Formula, Symmetry, Functional, Hyperbolic spectral bandwidth Δ(ħω) [eV]
Y3Rh5Zr2, P4/mbm, ML-r²SCAN, 0.00
Ta-Pd-Pt compound TaPd3Pt2, "Cmmm, No. 65", ML-r²SCAN, 0.00
calcium erbium iridium silicide CaEr3Ir7Si7, "P4/nmm, No. 129", ML-r²SCAN, 0.00
Hf-Rh-Au compound Hf2RhAu6, "C2/m, No. 12", ML-r²SCAN, 0.00
La2Ti30AgRuN32, "P4/mmm, No. 123", ML-r²SCAN, 0.00
calcium iridium silicide Ca2Ir12Si7, "P-6, No. 174", ML-r²SCAN, 0.00
BaGaSiGeAu, "P-421m, No. 113", ML-r²SCAN, 0.00
Sc4BBi2, "I4/m, No. 87", ML-r²SCAN, 0.00